Machine-learning estimates, not calculations

surrogate r2SCAN+rVV10 gives Ti₃InN(111)/YCu₅(0001) a work of separation of 3.65 J/m².
surrogate r2SCAN+rVV10 gives the interface between Pt(111) and V-terminated V₃Si(111) (remark: this method has passed no lab check, and failed one on pairs that react) a work of separation of 5.32 J/m².
surrogate r2SCAN+rVV10 predicts that BaAgP(0001)/YOF(0001) has a work of separation of 0.36 J/m².
surrogate r2SCAN+rVV10 gives V₃B₂(201)/CaIn₂P₂(101̄0) (remark: this method failed a lab check: work of separation) a work of separation of 1.75 J/m².
surrogate r2SCAN+rVV10 gives Fm-3m Au(111) on Fm-3m RbI(110) (remark: this method failed a lab check: work of separation) a work of separation of 0.45 J/m².
surrogate r2SCAN+rVV10 predicts that SiO₂(001) (P4₁2₁2)/ScNbO₄(110) has a work of separation of 2.28 J/m².
surrogate r2SCAN+rVV10 predicts that MgPdF₆(011̄2)/Ca₂PI(0001) has a work of separation of 0.48 J/m².
surrogate r2SCAN+rVV10 predicts that TaNi₂(110)/ScAs(100) has a work of separation of 2.7 J/m².